Values estimated by a neural network for possibly hypothetical materials (not calculations).

| formula | space group | theory | C44 [GPa] |
|---|---|---|---|
| cubic LiPdScZn | F-43m | ML-r2SCAN | 50.8 |
| rhombohedral Ca27Co21Pd2Zn7 | R-3m | ML-r2SCAN | 21.5 |
| orthorhombic Co5La2Mg5 | Pmmm | ML-r2SCAN | 31.3 |
| tetragonal AgAl4Eu2Ga2Ta2Zn3 | I4/mmm | ML-r2SCAN | 56.7 |
| tetragonal HfLa5Mg4 | P4/mmm | ML-r2SCAN | 35.7 |
| tetragonal Co4ZnZr5 | P4/mmm | ML-r2SCAN | 64.1 |
| GaCoNiGe2 | Pmmm | ML-r2SCAN | 65.6 |
| RbCa2IO6 | P43212 | ML-r2SCAN | 42.3 |